Estimates, from a fitted model

# ML-estimated Vickers hardness [GPa]; ML-estimated shear modulus [GPa]; ML-estimated thermal conductivity [W/(m K)]; ML-estimated Debye temperature [kelvin]; ML-estimated formation enthalpy [eV/atom]
Cd2Si | 3.05 33 7.4 273 0.02
SmTaNbCr (space group Im-3m) | 3.69 34 11 212 0.06
Ta0.61Zr0.39B2 | 22.8 230 80 726 -0.8
CaZr4Cu3O12 | 11.4 90 2.8 570 -2.9
YHfB4 | 16.9 200 68 740 -0.9
Gd3NbO7 | 7.9 74 1.0 422 -3.6
cubic V0.07Pt0.93 (space group Fm-3m) | 1.40 70 31 239 -0.05
Na4GeS4 | 1.44 12 1.4 277 -1.2
SrCr6S8 | 4.48 40 1.6 353 -1.1
Bi2.92Te1.01Pb0.02Se1.33S0.32O0.4 | 1.01 20 0.41 153 -0.34
YAg2Sn2 | 1.79 25 28 218 -0.39
orthorhombic Fe3Ir (space group Pnma) | 4.08 78 25 354 -0.07
In2GeO4Cl2 | 3.44 27 4.3 296 -1.8
Ti1.18Al0.82 | 6.5 74 19 496 -0.37
Fe6Nb7 | 12.3 80 8 402 -0.09
PMo2O6 | 11.0 68 9 499 -2.2
TaMo | 4.24 90 110 323 -0.19
Ta0.37V0.63C | 32.4 210 27 741 -0.63
SrPrAuS3 | 2.27 29 1.0 234 -1.8
Mn5Ge1.2Si1.8 | 8.5 78 7.2 450 -0.31
Ta0.95Re0.05 | 2.56 77 34 268 -0.05
In2GeS4 | 2.07 21 1.1 242 -0.60
PO2 | 5.2 18 5.0 350 -2.2
Pt0.8Rh0.2 | 0.80 75 54 258 0.03
In0.0282Ag0.12Ni1.94Pb0.9118 | 4.04 42 14 236 0.02
Ti7Ge6 | 9.2 90 4.3 457 -0.72
NdTe3B | 2.13 17 1.0 181 -0.79
MgGeO2 | 6.0 42 5.8 445 -2.2
Sr3Ga0.1Fe3TaSi1.9O14 | 7.2 38 1.8 401 -2.8
MnCoNiCr | 1.68 80 25 456 -0.07
LiB4 | 21.3 110 30 1082 -0.26
PrGdCuS3 | 3.05 37 0.9 283 -1.9